Estimates, from a fitted model

For each compound: ML-estimated atomic volume Ω [Å³]; ML-estimated Debye temperature θ_D [K]
CrC6I8Br4F6 28, 124
BaZnCBr2O3 21, 213
Na2La3ZnCl13 26, 223
Ba3Y2MoO9 15.2, 426
Sn5Pt6B2 17.0, 237
Na4Tl2O5 14.4, 301
Ca2C(NBr)2 21, 246
LaCuMo2O8 14.7, 324
NaCdMoPO7 13.3, 355
VTcF6 13.3, 300
KH6C2Se2NO4 12.5, 238
Ho2Be2GeO7 10.9, 546
CdSbClO2 18.0, 225
Sr3MnAlF6 16.3, 357
NbGaRuO6 [P42nm] 10.8, 547
Te8Mn 32, 152
Te6Sb16Rh3S8 26, 203
Mn3Ge2H12O7N4 9.7, 418
NbSiAg11S10 21, 170
BaMoSeO6 15.4, 270
KPH3C2N3O4 11.2, 335
Nb5Sn3 19.2, 307
K2CuBr4 32, 140
CsNa2F4 17.2, 230
Na0.7K0.3C4ON5H2 [P21/c] 12.2, 273
Rb2GeS4 29, 180
CsPrZnO3 17.8, 287
Tb2TeSe3Cl2O10 17.0, 250
NaSr2Al(CN2)4 [C2/c] 14.0, 390
Ba2Ca3Tl3H13 15.3, 244
KGa2Au3 21, 189
Nb7Cr3B8 11.1, 719